Estimates, from a fitted model

# ML-estimated bandgap [electronvolts]; ML-estimated θ_D [kelvin]; ML-estimated melting point T_m [K]
Te0.96Mo0.04O2 (P43212, no. 96): 3.42 242 979
HO3Ta: 4.10 491 1425
Rh2Se3: 0.53 302 1376
CdO3Ru: 0.36 413 1544
Ca3O16Se4V2: 2.95 364 1109
Cu1.54Ag0.46ZnSnS4: 1.49 288 1223
C2LiN3: 5.27 460 641
La2O6RuZn (P21/c, no. 14): 0.86 372 1817